Estimated by a model fitted to DFT

[ML-predicted r2SCAN+rVV10] trigonal Cs2PtC2(10-10)/tetragonal CuGaS2(110) interface: work of separation = 0.44 J/m^2
[ML-predicted r2SCAN+rVV10] monoclinic Pt3Si(11-1)/cubic NaCl(110) interface (remark: this method failed a lab check: work of separation): work of separation = 0.65 J/m^2